Values estimated by a neural network for possibly hypothetical materials (not calculations)

Crystal  Functional  Remark  Work of separation (WoS) [J m-2]
CuPd(110) coating on ZnF2(100)  ML-r2SCAN+rVV10  this method failed a lab check  0.62
Cr(110) coating on MgGa2O4(001)  ML-r2SCAN+rVV10  this method failed a lab check  1.46
Rh(111) coating on MgTiO3(0001)  ML-r2SCAN+rVV10  this method failed a lab check  0.97
Ru(0001) coating on Mo2C(110)  ML-r2SCAN+rVV10  this method failed a lab check  4.70
TiAl(101) coating on Hf-terminated HfB2(0001)  ML-r2SCAN+rVV10  this method failed a lab check  4.11
Ni(111) on TaB(111) (CrB structure)  ML-r2SCAN+rVV10  this method failed a lab check  4.83
Pb(001) coating on Mo-terminated Mo3Si(110)  ML-r2SCAN+rVV10  this method failed a lab check  2.34
CuZn(110) coating on KCl(001)  ML-r2SCAN+rVV10  this method failed a lab check  0.29
Ce(111) coating on layered boron nitride-type BN(0001)  ML-r2SCAN+rVV10  this method failed a lab check  0.49
Cd(0001) on MgF2(101) (rutile structure)  ML-r2SCAN+rVV10  this method failed a lab check  0.35
Al(001) on B-ended HfB2(0001) (aluminium diboride structure)  ML-r2SCAN+rVV10  this method failed a lab check  3.62
Ca(001) coating on IrO2(110)  ML-r2SCAN+rVV10  this method failed a lab check  4.03
Os(0001) on TiO2(101) (anatase structure)  ML-r2SCAN+rVV10  this method failed a lab check  1.16
Mg(0001) coating on TaN-terminated tungsten carbide-type TaN(10−11)  ML-r2SCAN+rVV10  this method failed a lab check  2.07
CuZn(110) coating on N-terminated Ti3AlN(111)  ML-r2SCAN+rVV10  this method failed a lab check  2.75
Rh(111) coating on C49-type TiSi2(111)  ML-r2SCAN+rVV10  this method failed a lab check  4.64